Surrogate-model predictions for real and hypothetical materials (not simulated directly):

Formula  Theory  Remark  Valence offset (film less substrate) [eV]
WSe2(0001)/Si3Ge(210) [diamond structure (310)] interface  ML-r2SCAN+rVV10 with HSE06 band edges  -  -0.23
PrOI(001)/TiS3(001) interface  ML-r2SCAN+rVV10 with HSE06 band edges  4f levels left out  -0.99
P31c Ge3N4(10-10) on R3c Ag3AsSe3(11-20)  ML-r2SCAN+rVV10 with HSE06 band edges  -  -1.43
Pn-3m Cu2O(110) on R-3c Ga2O3(01-12)  ML-r2SCAN+rVV10 with HSE06 band edges  -  2.70
Ag2O(100)/GaAs(111)B interface  ML-r2SCAN+rVV10 with HSE06 band edges  -  -0.78
P4/nmm CaHCl(001) on P63mc ZnO(11-20)  ML-r2SCAN+rVV10 with HSE06 band edges  -  -0.21
ZrSe3(001)/Sr2Sn(001) interface  ML-r2SCAN+rVV10 with HSE06 band edges  -  -0.70
P-3m1 CaMg2Bi2(0001) on Fd-3m Ge(110)  ML-r2SCAN+rVV10 with HSE06 band edges  -  0.15
Fm-3m LiBr(110) on Pmmm KAuO2(011)  ML-r2SCAN+rVV10 with HSE06 band edges  -  -0.53
MgTa2O6(100)/RbLaSe2(10-14) interface  ML-r2SCAN+rVV10 with HSE06 band edges  -  -2.46
t-ZrO2(101)/Ba2NF(0001) interface  ML-r2SCAN+rVV10 with HSE06 band edges  -  -4.24
P4mm BaTiO3(100) on C2/m CuNbO3(110)  ML-r2SCAN+rVV10 with HSE06 band edges  -  -1.44
BaCl2(001)/t-ZrO2(101) interface  ML-r2SCAN+rVV10 with HSE06 band edges  -  0.27
AlN(11-20)/CuGaS2(110) interface, coincidence cell 2  ML-r2SCAN+rVV10 with HSE06 band edges  -  -1.70
Te(10-10)/Ca2PI(0001) interface  ML-r2SCAN+rVV10 with HSE06 band edges  -  0.75
CuSbS2(001)/Na2S(111) interface  ML-r2SCAN+rVV10 with HSE06 band edges  -  0.32